Surrogate-model predictions

At the ML-predicted r2SCAN+rVV10 level, TaB2(0001) (P6/mmm) on a CuAl2(211) (I4/mcm) substrate shows a work of separation per unit area of 4.15 J/m2.
At the ML-predicted r2SCAN+rVV10 level, La(111) on TiSi2(111) (C49 structure) (remark: this method has passed no lab check, and failed one on pairs that react) shows an interface separation energy of 2.85 J/m2.
At the ML-predicted r2SCAN+rVV10 level, In(110) (I4/mmm) on a ScNbO4(010) (P2/c) substrate (remark: this method failed a lab check: work of separation) shows a work of separation per unit area of 0.43 J/m2.
At the ML-predicted r2SCAN+rVV10 level, Fe(110)/Sr-terminated SrVO3(001) (remark: this method has passed no lab check, and failed one on pairs that react) shows an interface separation energy of 1.21 J/m2.
At the ML-predicted r2SCAN+rVV10 level, AuSn(10-10) (P63/mmc) on a CaMg2As2(10-11) (P-3m1) substrate (remark: this method failed a lab check: work of separation) shows a work of separation per unit area of 0.86 J/m2.
At the ML-predicted r2SCAN+rVV10 level, Fm-3m Pd(100) on P-3m1 HfTe2(0001) shows a work of separation per unit area of 1.52 J/m2.
At the ML-predicted r2SCAN+rVV10 level, P63/mmc V2GaC(0001) on R-3m RbLaO2(10-14) (remark: this method failed a lab check: work of separation) shows a work of separation per unit area of 0.8 J/m2.
At the ML-predicted r2SCAN+rVV10 level, Hf3Te2(001) (I4/mmm) on a Ba4As2O(001) (I4/mmm) substrate (remark: this method failed a lab check: work of separation) shows a work of separation per unit area of 0.5 J/m2.
According to ML-predicted r2SCAN+rVV10, K2Te(111) (Fm-3m) on a TiS2(0001) (P-3m1) substrate has a work of separation per unit area of 0.37 J/m2.
At the ML-predicted r2SCAN+rVV10 level, Pnma CaTiO3(010) on R-3m NaN3(01-12) shows a work of separation per unit area of 0.72 J/m2.
At the ML-predicted r2SCAN+rVV10 level, V3Sb(110) (Pm-3n) on a LaYO3(001) (Pnma) substrate (remark: this method failed a lab check: work of separation) shows a work of separation per unit area of 2.45 J/m2.
According to ML-predicted r2SCAN+rVV10, Pt(111) (Fm-3m) on a HoTl(100) (Pm-3m) substrate has a work of separation per unit area of 4.92 J/m2.